Machine-learning estimates, not calculations

With surrogate r2SCAN+rVV10, we obtain for full-Heusler Co$_2$FeAl(110) on a tetragonal CuAlSe$_2$(110) substrate (remark: this method failed a lab check: work of separation) an ideal work of separation (W$_{sep}$) of 1.7 J/m^2.

With surrogate r2SCAN+rVV10, we obtain for cubic PrB$_6$(111) on a cubic NaBr(100) substrate (remark: this method failed a lab check: work of separation) an ideal work of separation (W$_{sep}$) of 0.3 J/m^2.

With surrogate r2SCAN+rVV10, we obtain for face-centered cubic Al(100) on a FeB-type ZrGe(110) substrate an ideal work of separation (W$_{sep}$) of 2.1 J/m^2.

Calculations on Pm-3m MgAg(110) on Cmcm ZrSi2(021) with surrogate r2SCAN+rVV10 yield an ideal work of separation (W$_{sep}$) of 1.9 J/m^2.

Calculations on face-centered cubic Pd(110) on a β-DyH$_2$(111) substrate with surrogate r2SCAN+rVV10 yield an ideal work of separation (W$_{sep}$) of 3.2 J/m^2.

With surrogate r2SCAN+rVV10, we obtain for B1 HoS(100) on a zircon-type TaBO$_4$(110) substrate (remark: this method failed a lab check: work of separation) an ideal work of separation (W$_{sep}$) of 1.2 J/m^2.

Calculations on Pm-3m HoMg(110) on Fd-3m ScNi2(100) with surrogate r2SCAN+rVV10 yield an ideal work of separation (W$_{sep}$) of 3 J/m^2.

Calculations on P-6m2 LiPd(10-10) on I4/mmm Y2BiO2(001) with surrogate r2SCAN+rVV10 yield an ideal work of separation (W$_{sep}$) of 2.8 J/m^2.

Calculations on cubic Rb2PtCl6(110)/InSe(0001) [P63/mmc] with surrogate r2SCAN+rVV10 yield an ideal work of separation (W$_{sep}$) of 0.1 J/m^2.

Calculations on orthorhombic YF$_3$(010) on a tetragonal AcOBr(001) substrate with surrogate r2SCAN+rVV10 yield an ideal work of separation (W$_{sep}$) of 0.5 J/m^2.

Calculations on bct In(101) on a tetragonal TaRu(111) substrate with surrogate r2SCAN+rVV10 yield an ideal work of separation (W$_{sep}$) of 3.1 J/m^2.

Calculations on MAX-phase Zr$_2$InN(0001) on a cubic SrHg(100) substrate with surrogate r2SCAN+rVV10 yield an ideal work of separation (W$_{sep}$) of 2.5 J/m^2.

Calculations on P63/mcm Hf5Si3(0001) on Fm-3m Co2FeAl(111) with surrogate r2SCAN+rVV10 yield an ideal work of separation (W$_{sep}$) of 4.4 J/m^2.

Calculations on Ibam SiSe2(010) on F-43m TiNiSn(110) with surrogate r2SCAN+rVV10 yield an ideal work of separation (W$_{sep}$) of 1.1 J/m^2.

Calculations on hexagonal Hf(10$\bar{1}$0) on a tetragonal Hf$_2$Ge(101) substrate with surrogate r2SCAN+rVV10 yield an ideal work of separation (W$_{sep}$) of 3.5 J/m^2.

Calculations on orthorhombic ScGe$_2$(010) on a tetragonal Cu$_2$CdSnS$_4$(001) substrate with surrogate r2SCAN+rVV10 (remark: this method failed a lab check: work of separation) yield an ideal work of separation (W$_{sep}$) of 1.6 J/m^2.

With surrogate r2SCAN+rVV10, we obtain for orthorhombic Pd$_7$Se$_4$(100) on a tetragonal Nb$_5$Si$_3$(100) substrate an ideal work of separation (W$_{sep}$) of 4.1 J/m^2.

Calculations on CsCl-type YAg(110) on a cubic ZnTe(110) substrate with surrogate r2SCAN+rVV10 (remark: this method failed a lab check: work of separation) yield an ideal work of separation (W$_{sep}$) of 1.5 J/m^2.

With surrogate r2SCAN+rVV10, we obtain for orthorhombic Ti$_3$B$_4$(001) on a tetragonal Nb$_3$B$_2$(110) substrate an ideal work of separation (W$_{sep}$) of 4.2 J/m^2.

Calculations on P4/mmm TiAl(110) on P-3m1 Sm2O2Se(01-11) with surrogate r2SCAN+rVV10 (remark: this method failed a lab check: work of separation) yield an ideal work of separation (W$_{sep}$) of 1.7 J/m^2.

Calculations on 3C-Ag(111) on a rhombohedral NdAlO$_3$(10$\bar{1}$4) substrate with surrogate r2SCAN+rVV10 (remark: this method failed a lab check: work of separation) yield an ideal work of separation (W$_{sep}$) of 0.8 J/m^2.

With surrogate r2SCAN+rVV10, we obtain for cubic Pd$_3$Sn(111) on an orthorhombic RuP$_2$(010) substrate (remark: this method failed a lab check: work of separation) an ideal work of separation (W$_{sep}$) of 2.9 J/m^2.

With surrogate r2SCAN+rVV10, we obtain for tetragonal Cu$_2$S(101) on a rhombohedral LaCuO$_2$(01$\bar{1}$2) substrate an ideal work of separation (W$_{sep}$) of 0.7 J/m^2.

With surrogate r2SCAN+rVV10, we obtain for hexagonal HfB$_2$(0001) on a hexagonal Cd(10$\bar{1}$0) substrate an ideal work of separation (W$_{sep}$) of 3.4 J/m^2.

With surrogate r2SCAN+rVV10, we obtain for P63/mmc Ru(0001) on Fm-3m BaO(100) (remark: this method failed a lab check: work of separation) an ideal work of separation (W$_{sep}$) of 0.9 J/m^2.

With surrogate r2SCAN+rVV10, we obtain for I4/m Nb5Te4(110) on Pnma IrGe(011) an ideal work of separation (W$_{sep}$) of 1.2 J/m^2.

Calculations on I4/mcm Ta2Ni(211) on R-3m YOF(0001) with surrogate r2SCAN+rVV10 (remark: this method failed a lab check: work of separation) yield an ideal work of separation (W$_{sep}$) of 0.9 J/m^2.

With surrogate r2SCAN+rVV10, we obtain for P4/nmm LaCuOSe(102) on Fm-3m BaO(100) an ideal work of separation (W$_{sep}$) of 0.9 J/m^2.

Calculations on cubic LaH$_2$(111) on a cubic Mg$_2$Ge(111) substrate with surrogate r2SCAN+rVV10 (remark: this method failed a lab check: work of separation) yield an ideal work of separation (W$_{sep}$) of 0.9 J/m^2.

Calculations on hexagonal YCu$_5$(10$\bar{1}$0) on a rhombohedral Sb$_2$TeSe$_2$(0001) substrate with surrogate r2SCAN+rVV10 (remark: this method failed a lab check: work of separation) yield an ideal work of separation (W$_{sep}$) of 1.7 J/m^2.

With surrogate r2SCAN+rVV10, we obtain for a NiAl(110)/Ni$_2$B(101) stack (remark: this method has passed no lab check, and failed one on pairs that react) a separation work of 4 J/m^2.

Calculations on tetragonal TiAl(001) on a cubic Ge(100) substrate with surrogate r2SCAN+rVV10 (remark: this method failed a lab check: work of separation) yield an ideal work of separation (W$_{sep}$) of 4 J/m^2.